Estimates, from a fitted model

Columns: ML-estimated compression modulus [gigapascals]; ML-estimated enthalpy of formation [eV/atom]
Nb₂Sc (Fd3̄m, no. 227) is 122 -0.03
CaCd(SiO3)2 (C2/c) is 106 -2.93
As1.82FeSe0.18 is 119 -0.28
YbAu2Ge2 is 93 -0.47
Bi₂Cu₂CaBa₂O₈ is 65 -1.94
Bi2S4O15 is 34.8 -1.41
cuprous fluoride (CuF) is 62 -1.20
BiPbO₂F is 53 -1.59
aluminium monoxide (AlO) (P2₁/c, no. 14) is 122 -2.84
Au0.1Pd0.9Pt2 is 258 0.00
Ni0.18Mn0.82 is 101 -0.10
NbSiTe is 46.1 -0.55
Co₃V₃O is 236 -0.67
B₄Rh is 243 -0.21